Estimated by a model fitted to DFT

compound  method  remark  work of separation [J m⁻²]
V₃B₄ (001) (Immm)/PbZrO₃ (001) (Pbam) interface  ML-r²SCAN+rVV10  this method failed a lab check: work of separation  3.68
Pm-3n Mo3Ge(110) on Fm-3m CaO(100)  ML-r²SCAN+rVV10  this method failed a lab check: work of separation  1.77
Im-3m Nb(100) on R-3 MgTiO3(01-12)  ML-r²SCAN+rVV10  this method failed a lab check: work of separation  2.22
SnSb₂Te₄ (0001) (R3̄m)/Ag₄SiO₄ (101) (P4₂/n) interface  ML-r²SCAN+rVV10  -  0.77
MgSiAs₂ (100) (I4̄2d)/CaH₂ (001) (Pnma) interface  ML-r²SCAN+rVV10  -  1.51
TaB₂ (0001) (P6/mmm)/ZrB₁₂ (100) (Fm3̄m) interface  ML-r²SCAN+rVV10  -  4.95
SrPd₅ (101̄0) (P6/mmm)/ThRh₃ (110) (Pm3̄m) interface  ML-r²SCAN+rVV10  -  3.8
In (001) (I4/mmm)/WN (101̄0) (P6̄m2) interface  ML-r²SCAN+rVV10  -  0.91